Surrogate-model predictions for known or invented materials.

Q: What does ML-r2SCAN+rVV10 with HSE06 band edges give for SrPd$_5$ (0001) on Nb$_2$O$_5$ (100) (remark: this method failed a lab check)?
A: The Schottky barrier Φ$_n$ is 0.31 eV.